Estimates only: a machine-learned model predicted what each named method would give, and no value below is a calculation or measurement. Some random noise has been added.

For the Au_i defect bound to a vacant site bordered by one Ga in substitutional positions in diamond-cubic Ge (Fd-3m) (remark: all defects neutral), we find the ML-estimated DFT-HSE06 binding energy of the added interstitial to be 4.6 eV.
The association energy (neutral pair from neutral constituents, energy cost of separating the pair) obtained with ML-estimated DFT-HSE06 for the Ta–Pt complex (Ta(Ge)–Pt(i)) in zinc-blende Si0.5Ge0.5 (ordered alloy structure) is 2.4 eV.
If you need the trapping energy (energy released when the neutral cluster binds one more neutral interstitial) for Hf at an interstitial site trapped by a vacancy decorated with two S on adjacent substitutional sites in diamond-cubic germanium, ML-estimated DFT-HSE06 gives 2.9 eV.
Result for the Sb-Se pair (Sb_Ge–Se_Ge) in Ge, ML-estimated DFT-HSE06 level, Eb (neutral pair from neutral constituents, positive = bound): 1.13 eV.
Next is B_{Si}-Auᵢ in zincblende SiGe (compositionally ordered alloy), where ML-estimated DFT-HSE06 puts the binding energy of the complex (positive if bound) for neutral pair from neutral constituents at about 0.7 eV.
